Estimated by a model fitted to DFT

{"formula": "wurtzite GaN", "case": "complex of an extra, interstitial gallium atom and an extra, interstitial manganese atom", "xc": "estimated HSE06", "neutral complex dissociation energy [eV]": 1.23}
{"formula": "wurtzite AlN", "case": "complex of Mg substituting for Al and substitutional Sn on the Al sublattice", "xc": "estimated HSE06", "complex binding energy with E_F at mid-gap [eV]": 0.56}
{"formula": "Hf0.5Zr0.5O2 in hafnia's polar orthorhombic form, with Hf and Zr in alternate (001) planes", "case": "first-neighbour pair formed by the P_Zr substitutional defect and a single As atom replacing O", "xc": "ML-estimated HSE06", "binding energy of the +2 complex [eV]": 1.7}
{"formula": "monoclinic HfO2", "case": "C_O-P_Hf complex", "xc": "ML-predicted HSE06", "charge-conserving binding energy for C_O(-2) + P_Hf(+1) → C_O–P_Hf(-1) [eV]": 2.57}